Machine-learning estimates for known or invented materials (not simulated directly):

- NaMgP (F-43m): ML-r2SCAN (remark: without LO-TO splitting) top optical phonon 288 cm-1
- Ca4InIrV2O12 (P-1): ML-r²SCAN+U (remark: without LO-TO splitting) top optical phonon 774 cm-1
- KBaSbS4 (P21/m): ML-r²SCAN+rVV10 (remark: without LO-TO splitting) top optical phonon 409 cm-1
- PdTiTeO6 (P-31c): ML-r2SCAN (remark: without LO-TO splitting) top optical phonon 696 cm-1
- Mg6Ta4Co3Sb2O24 (C2/c): ML-r²SCAN+U (remark: without LO-TO splitting) top optical phonon 826 cm-1
- K2ZrO2(O2) (P-1): ML-r2SCAN (remark: without LO-TO splitting) top optical phonon 953 cm-1
- MgIn2GeF4 (Pc): ML-r²SCANh (remark: without LO-TO splitting) top optical phonon 437 cm-1
- CuCo2GeO5 (C2/m): ML-r²SCAN+U (remark: without LO-TO splitting) top optical phonon 729 cm-1
- LiVO(AsO4) (Pnma): ML-r²SCAN+U (remark: without LO-TO splitting) top optical phonon 992 cm-1
- InMnTeO6 (P42nm): ML-r²SCAN+U (remark: without LO-TO splitting) top optical phonon 754 cm-1
- SrGeO2S (Cmcm): ML-r²SCAN+U (remark: without LO-TO splitting) top optical phonon 794 cm-1
- KNa5P2 (Immm): ML-r²SCAN+rVV10 (remark: without LO-TO splitting) top optical phonon 278 cm-1
- SrHgSiS4 (P31): ML-r²SCAN+rVV10 (remark: without LO-TO splitting) top optical phonon 566 cm-1
- Rh2GeO4 (I-43d): ML-r²SCAN+U (remark: without LO-TO splitting) top optical phonon 733 cm-1
- AgSnSbS4 (Imma): ML-r2SCAN (remark: without LO-TO splitting) top optical phonon 322 cm-1
- Ti3Cr2SiGeO13 (P63/mmc): ML-r2SCAN (remark: without LO-TO splitting) top optical phonon 967 cm-1
- GdCr3(AlO3)4 (R32): ML-r²SCAN+U (remark: without LO-TO splitting) top optical phonon 789 cm-1
- In2Ga3BPb3O15 (P-1): ML-r2SCAN (remark: without LO-TO splitting) top optical phonon 992 cm-1
- NdY3S6 (R3): ML-r²SCANh (remark: without LO-TO splitting) top optical phonon 324 cm-1
- Bi2Ge2O7 (Fd-3m): ML-r²SCANh (remark: without LO-TO splitting) top optical phonon 745 cm-1
- ScNi2Ge (Fm-3m): ML-r2SCAN (remark: without LO-TO splitting) top optical phonon 269 cm-1
- YAl4C3N (C2/m): ML-r2SCAN (remark: without LO-TO splitting) top optical phonon 861 cm-1
- Tl2CrAgHg3S4 (P-1): ML-r²SCAN+rVV10 (remark: without LO-TO splitting) top optical phonon 368 cm-1
- BiReSe5 (P-1): ML-r²SCAN+rVV10 (remark: without LO-TO splitting) top optical phonon 288 cm-1